# ML estimates for materials that may not exist

ML-r2SCAN+rVV10 with HSE06 band edges predicts that F on the O site ($\mathrm{F_{O}}$) in C$_9$H$_7$NO$_4$Zn [C2/c] (remark: further charges may be stable) has a donor ionization energy (0/1+) of 1.58 eV. ML-DFT-r2SCAN gives Cr2 Ga3 V1 [Cmmm] an elastic tensor component C$_{66}$ of 75.2 GPa.